Estimates from a network trained on simulations for real and hypothetical materials (not simulated directly):

formula  symmetry  method  result
Sr4Li6Mn2Sn10Pd  I-4  ML-r²SCAN  absorption of a small sphere in water (700 to 1350 nm) 6.17 μm²/μm³
Y24Zn6BiAsRu6  Im-3  ML-r²SCAN  resistivity times mean free path 46.4 ×10⁻¹⁶ Ω m²
intermetallic Pd4In3Ga  P-6  ML-r²SCAN  mean sound speed 2.22 km/s
BaCaW2O8  I-4  ML-r²SCAN  volume 14.9 Å³ per atom